Task: estimate the ML model of a dielectric-dependent hybrid + spin-orbit coupling result for PbSnO3/LaAlO3 on a (001) La0.5Bi0.5ScO3 substrate (remark: this method failed a lab check).
Answer: hole barrier from the first layer into the second 0.4 eV

Task: estimate the ML model of a dielectric-dependent hybrid + spin-orbit coupling result for BaTiO3/Ba0.5Pb0.5SnO3 on Sr0.5Pb0.5HfO3(001) (remark: this method failed a lab check).
Answer: hole barrier from the first layer into the second 0.4 eV

Q: What does an ML model of a dielectric-dependent hybrid + spin-orbit coupling give for KTaO3/BaSnO3 on a (001) LaScO3 substrate (remark: this method failed a lab check)?
A: The hole barrier from the first layer into the second is 0.4 eV.

Task: estimate the ML model of a dielectric-dependent hybrid + spin-orbit coupling result for Na0.5Ag0.5Ta0.5Nb0.5O3/LaAlO3 on Ca0.5Pb0.5Zr0.5Sn0.5O3(001) (remark: this method failed a lab check).
Answer: hole barrier from the first layer into the second 0.4 eV

Q: What does an ML model of a dielectric-dependent hybrid + spin-orbit coupling give for AgNb0.5Sb0.5O3/KTaO3 on a (001) Ba0.5Sr0.5TiO3 substrate (remark: this method failed a lab check)?
A: The hole barrier from the first layer into the second is 0.6 eV.

Task: estimate the ML model of a dielectric-dependent hybrid + spin-orbit coupling result for BaTi0.75Ge0.25O3/PbHf0.5Ti0.5O3 on a (001) SrTiO3 substrate (remark: this method failed a lab check).
Answer: hole barrier from the first layer into the second -0.9 eV

Task: estimate the ML model of a dielectric-dependent hybrid + spin-orbit coupling result for β-AlIn0.5Ga0.5O3/β-Al0.5Ga1.5O3 on β-Al1.25Ga0.75O3(010) (remark: this method failed a lab check).
Answer: hole barrier from the first layer into the second 0.0 eV

Task: estimate the ML model of a dielectric-dependent hybrid + spin-orbit coupling result for β-Al0.75In0.25GaO3/β-Al0.75In0.5Ga0.75O3 on a (−201) β-AlIn0.25Ga0.75O3 substrate (remark: this method failed a lab check).
Answer: hole barrier from the first layer into the second -0.3 eV